Formula	Functional	Valence offset (film less substrate) [eV]
rock-salt KF(100)/zinc-blende ZnTe(110)	ML-r²SCAN+rVV10 with HSE06 band edges	-3.8
cubic NaBr(110)/tetragonal InGaSb<sub>2</sub>(100) [zincblende (110)]	ML-r²SCAN+rVV10 with HSE06 band edges	-3.5